ML-HSE06 gives interstitial P in Mg3Al2P4 [P-42m] (remark: further charges may be stable) a (+/0) donor level above the valence band of 1.0 eV.
ML-r²SCAN with HSE06 band edges predicts that Sb_Sn in SnBeCu₂S₄ [I-42m] (remark: further charges may be stable) has a (+/0) donor level above the valence band of 0.5 eV.
ML-DD-RSH-CAM gives Cd_Se in Be₃CdSe₄ [R3m] (remark: further charges may be stable) a (+/0) donor level above the valence band of 1.9 eV.
ML-DD-RSH-CAM predicts that O vacancy in Sr4Sb6O19 [I23] (remark: further charges may be stable) has a (+/0) donor level above the valence band of 4.5 eV.
ML-HSE06 predicts that Er_Cd in ZnCdSi₂P₄ [I-4] (remark: further charges may be stable; 4f levels left out) has a (+/0) donor level above the valence band of 2.0 eV.
ML-r²SCAN with HSE06 band edges gives V_S in FeMnBaS₄ [C2/m] (remark: further charges may be stable) a (+/0) donor level above the valence band of 1.0 eV.
ML-HSE06 gives V_F in CaSr₂F₆ [I4/mmm] (remark: further charges may be stable) a (+/0) donor level above the valence band of 7.6 eV.
ML-HSE06 predicts that In_Cd in CdCu₂GeTe₄ [I-42m] (remark: further charges may be stable) has a (+/0) donor level above the valence band of 0.7 eV.
ML-HSE06 gives Zr_Sc in GaSc₃O₆ [R-3] (remark: further charges may be stable) a (+/0) donor level above the valence band of 5.6 eV.
ML-r²SCAN with HSE06 band edges gives Sᵢ in orthorhombic silver indium sulfide (remark: further charges may be stable) a (+/0) donor level above the valence band of 0.4 eV.
ML-HSE06 gives Ni_W in ordered W₀.₇₅Mo₀.₂₅S₂ [P-6m2] (remark: further charges may be stable) a (+/0) donor level above the valence band of 0.0 eV.
ML-r²SCAN with HSE06 band edges gives Se_Rb in SnAuRbSe₃ [C2/m] (remark: further charges may be stable) a (+/0) donor level above the valence band of 0.7 eV.
ML-HSE06 predicts that N_O in Si₂Se₃O [Cm] (remark: further charges may be stable) has a (+/0) donor level above the valence band of 0.0 eV.
ML-DD-RSH-CAM gives Hᵢ in MoMg₃N₄ [Pmn2₁] (remark: further charges may be stable) a (+/0) donor level above the valence band of 3.4 eV.
ML-r²SCAN with HSE06 band edges predicts that Ge_Cd in CdAg₂GeS₄ [I-4] (remark: further charges may be stable) has a (+/0) donor level above the valence band of 0.9 eV.
ML-HSE06 predicts that Oᵢ in BiLa₃O₆ [I2₁3] (remark: further charges may be stable) has a (+/0) donor level above the valence band of 0.4 eV.
ML-r²SCAN+rVV10 with HSE06 band edges predicts that Sn_Ga in ordered Ga₀.₂₅Al₀.₇₅Sb [P-43m] (remark: further charges may be stable) has a (+/0) donor level above the valence band of 1.1 eV.
ML-r²SCAN+rVV10 with HSE06 band edges predicts that F_Te in ordered CdTe₀.₂₅Se₀.₇₅ [R3m] (remark: further charges may be stable) has a (+/0) donor level above the valence band of 0.9 eV.
ML-HSE06 predicts that interstitial O in Ca5OSe4 [I-4m2] (remark: further charges may be stable) has a (+/0) donor level above the valence band of 0.2 eV.
ML-r²SCAN with HSE06 band edges gives F_O in AuAgO₂ [P2₁/c] (remark: further charges may be stable) a (+/0) donor level above the valence band of 1.2 eV.
ML-HSE06 predicts that Gaᵢ in GaFeN₂ [I-42d] (remark: further charges may be stable) has a (+/0) donor level above the valence band of 2.4 eV.
ML-HSE06 gives V_O in Mo₂HgCaO₈ [P2/c] (remark: further charges may be stable) a (+/0) donor level above the valence band of 3.1 eV.
ML-r²SCAN with HSE06 band edges gives V_O in thallium molybdate [P-3m1] (remark: further charges may be stable) a (+/0) donor level above the valence band of 2.4 eV.
ML-HSE06 predicts that Znᵢ in ZnCa₂O₃ [Pnma] (remark: further charges may be stable) has a (+/0) donor level above the valence band of 3.8 eV.